Machine-learning estimates, not calculations

According to ML-r2SCAN, diffusing F interstitials in charge state -1 in anatase TiO2 has a rate-limiting migration barrier of 0.58 eV.
According to estimated HSE06, the V_Hf defect and substitutional Y on the Hf site on neighbouring sites in monoclinic HfO2 has a binding energy (positive if they attract) (Fermi level at the conduction band's bottom) of -0.62 eV.
According to ML-estimated HSE06, silicon on the oxygen site beside substitutional molybdenum on the indium sublattice in bixbyite In2O3 (remark: shallow levels aren't counted) has a position of the +3/+2 level above the VBM of 1.35 eV.
According to ML-HSE06, As substituting for Si and the Ca-on-Si substitution on neighbouring sites in low quartz (SiO2) has an energy gain upon As_Si(+1) + Ca_Si(-2) → As_Si–Ca_Si(-1) of 2.58 eV.
According to ML-estimated HSE06, a complex of an interstitial Co atom and S at a site normally held by As at nearest-neighbour separation in zinc-blende GaAs has a binding energy in the neutral charge state of 0.02 eV.
At the ML-HSE06 level, interstitial Be next to interstitial N in C-type Sc2O3 (remark: shallow levels aren't counted) shows a transition level below conduction band (+3/+1) of 3.92 eV.
At the estimated HSE06 level, the first-neighbour pair formed by Ge at a site normally held by Al and a single Re atom replacing Al in alpha-Al2O3 (R-3c) (remark: shallow levels aren't counted) shows a transition level above valence band (-1/-2) of 6.87 eV.
According to ML-HSE06, Co migration by the interstitial mechanism in InGaZnO4 (P2/m) (ordered crystalline, charge +3) has a hopping barrier for long-range diffusion of 1.02 eV.